Estimates for ideal, clean interfaces

Compound; Functional; Work of interfacial separation [J/m^2]
Pnma Sb2Se3(100) on Pca21 CoAsS(010); surrogate r²SCAN+rVV10; 0.46